Surrogate-model predictions

Crystal  Space group  System  Method  Result
HfO2  Pca21  W_Hf-K_i pair  surrogate HSE06  complex binding energy, W_Hf(+1) + K_i(+1) → W_Hf–K_i(+2) 0.16 eV
monoclinic ZrO2  -  Al on Zr's site next to a vacancy of Zr  ML-estimated HSE06  binding energy (Fermi level at the host's own trapped hole's level) 0.73 eV
β-Ga2O3  -  complex of Hf at a Ga site and Si replacing an O atom  surrogate HSE06  fixed-charge binding energy for Hf_Ga(+1) + Si_O(-2) → Hf_Ga–Si_O(-1) 0.72 eV